Surrogate-model predictions

Calculations on the La_Si-Re_Si pair in hafnon, HfSiO4 with estimated HSE06 (remark: shallow levels aren't counted) yield a E(-3/-4) − E_VBM of 6.95 eV.